Estimates for ideal, clean interfaces

Compound; Functional; Remark; Work of separation [J/m²]
hexagonal NbN (101̄0)/rhombohedral CaPtF₆ (112̄0) interface; ML-estimated r2SCAN+rVV10; this method failed a lab check: work of separation; 1.15
tetragonal Sr₄P₂O (110)/tetragonal Bi₂O₂Se (112) interface; ML-estimated r2SCAN+rVV10; -; 1.09
K(110) on Sr-ended SrVO3(001) (cubic perovskite structure); ML-estimated r2SCAN+rVV10; this method has passed no lab check, and failed one on pairs that react; 0.28
cubic ThRh₃ (100)/cubic YZn (100) interface; ML-estimated r2SCAN+rVV10; -; 4.6